Properties predicted by machine learning for known or invented materials

N16H12I2 in No. 166 by ML-r²SCAN+rVV10 → effective mass of electrons 3.3 m_e
Sr5MnS6 in No. 12 by ML-r²SCAN+rVV10 → effective mass of electrons 0.53 m_e
BaPr2PdO5 in P4/mbm by ML-DFT (r2SCAN) → effective mass of electrons 4.0 m_e
KCeTiO4 in No. 129 by ML-r²SCAN+U → effective mass of electrons 1.08 m_e
K2ZnSi2O6 in No. 15 by ML-DFT (r2SCAN) → effective mass of electrons 0.48 m_e
CsK2PtO2 in No. 15 by ML-r²SCAN+rVV10 → effective mass of electrons 12.6 m_e
C8H20I4P2Pb in P21/c by ML-r²SCAN+rVV10 → effective mass of electrons 0.53 m_e
ordered Cs0.75Rb0.25CaScCl6 in No. 163 by ML-r²SCAN+rVV10 → effective mass of electrons 19.4 m_e
Sn6P3NCl2O12 in No. 160 by ML-r²SCAN+rVV10 → effective mass of electrons 1.00 m_e
TlEuO2 in No. 15 by ML-r²SCAN+rVV10 → effective mass of electrons 6.7 m_e
GaGeAsSe in No. 156 by ML-r²SCAN+rVV10 → effective mass of electrons 0.247 m_e
BaCu2Se2 in No. 139 by ML-DFT (r2SCAN) → effective mass of electrons 0.33 m_e
MgS2O5 in No. 15 by ML-r²SCAN+rVV10 → effective mass of electrons 2.39 m_e
CsCu2F5 in Imma by ML-DFT (r2SCAN) → effective mass of electrons 5.6 m_e
CuVP2S6 in P1 by ML-r²SCAN+rVV10 → effective mass of electrons 8.3 m_e
Rb2LiCrCdFeF12 in No. 63 by ML-DFT (r2SCAN) → effective mass of electrons 24.9 m_e
C11I16N2O6Be in No. 1 by ML-r²SCAN+rVV10 → effective mass of electrons 4.3 m_e
Sr2U2ZnTeO12 in No. 1 by ML-r²SCAN+rVV10 → effective mass of electrons 29 m_e
K2BiNCl12 in No. 166 by ML-r²SCAN+rVV10 → effective mass of electrons 4.2 m_e
Al5Sb3Se3 in No. 25 by ML-r²SCAN+rVV10 → effective mass of electrons 0.32 m_e
CsCdAlF6 in No. 74 by ML-DFT (r2SCAN) → effective mass of electrons 0.59 m_e
In2AsTe in P-3m1 by ML-r²SCAN+rVV10 → effective mass of electrons 0.085 m_e
Cs2Ag3Br5 in No. 12 by ML-r²SCAN+rVV10 → effective mass of electrons 0.37 m_e
AcGaO3 in No. 160 by ML-DFT (r2SCAN) → effective mass of electrons 0.32 m_e